# Learned estimates of DFT results

With ML-r²SCAN, we obtain for SrCa$_2$GeS$_4$ (Cm, No. 8) (calculated at 300 K) a wavenumber below which vibrational modes carry 50% of the heat current of 57.2 cm^-1.
Calculations on ScCoO(PO4) (P21/c) (at 300 K) with ML-r2SCAN+U yield a wavenumber below which vibrational modes carry 50% of the heat current of 68.4 cm^-1.
Calculations on Ag$_2$MnSnSe$_2$S$_2$ (C2, No. 5) (calculated at 300 K) with ML-r²SCAN yield a wavenumber below which vibrational modes carry 50% of the heat current of 26.1 cm^-1.
With ML-r²SCAN, we obtain for BaLa$_2$HfO$_6$ (R3, No. 146) (calculated at 300 K) a wavenumber below which vibrational modes carry 50% of the heat current of 42.0 cm^-1.
With ML-r2SCAN+U, we obtain for MgMn2MoO6 (P-1) (at 300 K) a wavenumber below which vibrational modes carry 50% of the heat current of 59.2 cm^-1.
Calculations on Zn2Ge2AsP3 (C2) (at 300 K) with ML-r²SCAN yield a wavenumber below which vibrational modes carry 50% of the heat current of 51.8 cm^-1.
Calculations on CaVSbO$_6$ (P$\bar{3}$1c, No. 163) (calculated at 300 K) with ML-r²SCAN yield a wavenumber below which vibrational modes carry 50% of the heat current of 67.7 cm^-1.
Calculations on Ba$_5$Pd$_2$O$_9$ (C2/c, No. 15) (calculated at 300 K) with ML-r²SCAN yield a wavenumber below which vibrational modes carry 50% of the heat current of 42.5 cm^-1.
With ML-r²SCAN, we obtain for MgAl$_4$O$_7$ (C2/c, No. 15) (calculated at 300 K) a wavenumber below which vibrational modes carry 50% of the heat current of 87.1 cm^-1.
With ML-r2SCAN+rVV10, we obtain for bismuth sulfochloride (Pnma, No. 62) (calculated at 300 K) a wavenumber below which vibrational modes carry 50% of the heat current of 33.7 cm^-1.
Calculations on Ca3N2 (C2/m) (at 300 K) with ML-r²SCAN yield a wavenumber below which vibrational modes carry 50% of the heat current of 74.6 cm^-1.
Calculations on Cs$_2$KTaS$_4$ (Fddd, No. 70) (calculated at 300 K) with ML-r2SCAN+rVV10 yield a wavenumber below which vibrational modes carry 50% of the heat current of 24.5 cm^-1.
Calculations on Sr$_2$MnTeO$_6$ (C2/c, No. 15) (calculated at 300 K) with ML-r2SCAN+U yield a wavenumber below which vibrational modes carry 50% of the heat current of 60.3 cm^-1.
Calculations on Cu$_2$SnAs$_2$O$_6$ (P$\bar{3}$m1, No. 164) (calculated at 300 K) with ML-r²SCAN yield a wavenumber below which vibrational modes carry 50% of the heat current of 48.9 cm^-1.
With ML-r2SCAN+U, we obtain for FrMnF$_3$ (Pm$\bar{3}$m, No. 221) (calculated at 300 K) a wavenumber below which vibrational modes carry 50% of the heat current of 50.0 cm^-1.
With ML-r2SCAN+rVV10, we obtain for BaAg$_2$SnSeS$_3$ (P1, No. 1) (calculated at 300 K) a wavenumber below which vibrational modes carry 50% of the heat current of 23.6 cm^-1.
With ML-r2SCAN+rVV10, we obtain for Zn3WO6 (C2) (at 300 K) a wavenumber below which vibrational modes carry 50% of the heat current of 44.2 cm^-1.
Calculations on Mg2Zn5In4Se9S4 (Cmcm) (at 300 K) with ML-r²SCAN yield a wavenumber below which vibrational modes carry 50% of the heat current of 30.0 cm^-1.
With ML-r²SCAN, we obtain for olivine-type NaYbGeO$_4$ (calculated at 300 K) a wavenumber below which vibrational modes carry 50% of the heat current of 52.9 cm^-1.
With ML-r²SCAN, we obtain for Ra$_2$UO$_2$(PO$_4$)$_2$ (P$\bar{1}$, No. 2) (calculated at 300 K) a wavenumber below which vibrational modes carry 50% of the heat current of 31.3 cm^-1.
With ML-r²SCAN, we obtain for Sr$_7$Sn(BO$_3$)$_6$ (R$\bar{3}$, No. 148) (calculated at 300 K) a wavenumber below which vibrational modes carry 50% of the heat current of 44.6 cm^-1.
Calculations on CsRbOsF$_6$ (P312, No. 149) (calculated at 300 K) with ML-r²SCAN yield a wavenumber below which vibrational modes carry 50% of the heat current of 26.7 cm^-1.
With ML-r2SCAN+U, we obtain for Ni$_4$V$_2$O$_9$ (P$\bar{3}$c1, No. 165) (calculated at 300 K) a wavenumber below which vibrational modes carry 50% of the heat current of 73.0 cm^-1.
With ML-r²SCAN, we obtain for MgTe$_2$O$_5$ (P4$_2$/nbc, No. 133) (calculated at 300 K) a wavenumber below which vibrational modes carry 50% of the heat current of 43.5 cm^-1.